Estimates for ideal, clean interfaces

P63/mmc Cd(0001) on Pm-3m NiAl(111) / ML-estimated r2SCAN+rVV10 / W$_{sep}$ 2.29 J m⁻²
cubic TaIr$_3$(111)/trigonal HfS$_2$(0001) / ML-estimated r2SCAN+rVV10 (remark: this method failed a lab check: work of separation) / W$_{sep}$ 1.26 J m⁻²
β-Mn-type Mo$_3$Al$_2$C(100)/tetragonal BaTe$_2$(112) / ML-estimated r2SCAN+rVV10 (remark: this method failed a lab check: work of separation) / W$_{sep}$ 1.64 J m⁻²
TiAl(101) on MgTiO3(0001) (ilmenite structure) / ML-estimated r2SCAN+rVV10 (remark: this method failed a lab check: a work of adhesion's change between two substrates) / W$_{sep}$ 1.72 J m⁻²
Pm-3n Nb3Sn(110) on Pm-3m HfIr3(110) / ML-estimated r2SCAN+rVV10 / W$_{sep}$ 6.37 J m⁻²
hexagonal Ru(0001)/rhombohedral La$_4$Ti$_3$O$_{12}$(0001) / ML-estimated r2SCAN+rVV10 (remark: this method failed a lab check: work of separation) / W$_{sep}$ 1.51 J m⁻²
cubic Laves phase NdMg$_2$(111)/cubic Si(111) / ML-estimated r2SCAN+rVV10 (remark: this method failed a lab check: work of separation) / W$_{sep}$ 2.98 J m⁻²
monoclinic NbSe$_3$(001)/full-Heusler Co$_2$FeAl(110) / ML-estimated r2SCAN+rVV10 / W$_{sep}$ 1.81 J m⁻²
β-Ta$_2$N(0001)/cubic YbHg(111) / ML-estimated r2SCAN+rVV10 / W$_{sep}$ 2.75 J m⁻²
cubic CoSi(110)/cubic YMg(110) / ML-estimated r2SCAN+rVV10 / W$_{sep}$ 2.93 J m⁻²
P42/nmc ZrO2(100) on Cmc21 Gd3GaO6(110) / ML-estimated r2SCAN+rVV10 / W$_{sep}$ 1.82 J m⁻²
tetragonal Sn(110)/monoclinic Bi$_2$Se$_3$O$_{10}$(110) / ML-estimated r2SCAN+rVV10 (remark: this method failed a lab check: work of separation) / W$_{sep}$ 0.49 J m⁻²
tetragonal BaNb$_7$O$_9$(001)/cubic NdSe(100) / ML-estimated r2SCAN+rVV10 / W$_{sep}$ 2 J m⁻²
Fd-3m YPt2(100) on Pa-3 RuSe2(100) / ML-estimated r2SCAN+rVV10 (remark: this method failed a lab check: work of separation) / W$_{sep}$ 2.02 J m⁻²
MgCu2-type NdPt$_2$(111)/C-type Lu$_2$Si$_2$O$_7$(110) / ML-estimated r2SCAN+rVV10 (remark: this method failed a lab check: work of separation) / W$_{sep}$ 1.57 J m⁻²
cubic RuAl(100)/C49 HfGe$_2$(021) / ML-estimated r2SCAN+rVV10 / W$_{sep}$ 4.29 J m⁻²
tetragonal WSi$_2$(001)/cubic K$_2$O(110) / ML-estimated r2SCAN+rVV10 (remark: this method failed a lab check: work of separation) / W$_{sep}$ 2 J m⁻²
cubic Fe(100)/orthorhombic SiSe$_2$(010) / ML-estimated r2SCAN+rVV10 (remark: this method failed a lab check: work of separation) / W$_{sep}$ 1.88 J m⁻²
MgO(110) covered by Rh(001) / ML-estimated r2SCAN+rVV10 (remark: this method failed a lab check: a work of adhesion's change between two substrates) / W$_{sep}$ 2.12 J m⁻²
tetragonal Ti$_5$Te$_4$(100)/hexagonal ScB$_2$(10$\bar{1}$1) / ML-estimated r2SCAN+rVV10 / W$_{sep}$ 0.98 J m⁻²
monoclinic MoO$_2$(100)/trigonal AlPO$_4$(10$\bar{1}$0) / ML-estimated r2SCAN+rVV10 (remark: this method failed a lab check: work of separation) / W$_{sep}$ 1.56 J m⁻²
body-centered cubic W(110)/hexagonal CrSi$_2$(10$\bar{1}$0) / ML-estimated r2SCAN+rVV10 (remark: this method failed a lab check: work of separation) / W$_{sep}$ 4.74 J m⁻²
trigonal Co$_2$AlSi$_2$(11$\bar{2}$0)/α-Ti$_3$AlC$_2$(0001) / ML-estimated r2SCAN+rVV10 / W$_{sep}$ 4.38 J m⁻²
Pm-3m HfRu(111) on Pbcn W2C(010) / ML-estimated r2SCAN+rVV10 / W$_{sep}$ 5.03 J m⁻²